Surrogate-model predictions

| Compound | Theory | Remark | Work of separation [J/m²] |
|---|---|---|---|
| Rb2Se3(010) on a tetragonal PbTiO3(100) substrate | ML-predicted r²SCAN+rVV10 | - | 0.8 |
| Cr(110)/Mo2N(001) interface | ML-predicted r²SCAN+rVV10 | this method has passed no lab check, and failed one on pairs that react | 4 |
| AlP(111)A on a SbI3(0001) substrate | ML-predicted r²SCAN+rVV10 | - | 0.6 |
| WP2(021) on a GeSe(100) substrate | ML-predicted r²SCAN+rVV10 | this method failed a lab check: work of separation | 0.5 |
| Ag3PS4(100) on a TbAsO4(100) substrate | ML-predicted r²SCAN+rVV10 | - | 0.6 |
| CaPdF6(01-12) on a Nb2O5(100) substrate | ML-predicted r²SCAN+rVV10 | - | 0.9 |
| PrMg2(111) on a HfW2(110) substrate | ML-predicted r²SCAN+rVV10 | - | 3.3 |
| Pnma HfSi(001) on Pm-3m LaSn3(110) | ML-predicted r²SCAN+rVV10 | - | 2 |
| Fm-3m LaS(100) on C2/m Ni3Sn4(001) | ML-predicted r²SCAN+rVV10 | - | 1.7 |
| P-6m2 TaN(10-11) on P63/mmc MoS2(0001) | ML-predicted r²SCAN+rVV10 | this method failed a lab check: work of separation | 1.9 |
| P4/mmm FePd(001) on I-42d CuInS2(101) | ML-predicted r²SCAN+rVV10 | this method failed a lab check: work of separation | 2.4 |
| Mo3Si(111) on a Ge(111) substrate | ML-predicted r²SCAN+rVV10 | this method failed a lab check: work of separation | 3.4 |